Surrogate-model predictions for known or invented materials:

We ran ML-r²SCAN+rVV10 on the O-ended delafossite-type PtCoO$_2$(0001)–antimony(0001) interface (remark: this method failed a lab check) and found that its work of separation is 1.6 J/m2. We ran ML-DFT-r2SCAN on TaZrNbAu (P4mm) and found that its estimated band gap E$_g$ is 0.0 eV. When $\mathrm{Cl_{O}}$ in Sr$_8$CeZr$_7$O$_{24}$ (P$\bar{1}$) is calculated with ML-r²SCAN with HSE06 band edges (remark: further charges may be stable), the transition level ε(1+/0) measured from the VBM is 3.4 eV. When Pca21 PtGeSe(100) on P21/c As2Se3(010) is calculated with ML-r²SCAN+rVV10 with HSE06 band edges, the valence band offset ΔE$_v$ (positive if lower in As$_2$Se$_3$) is 0.3 eV.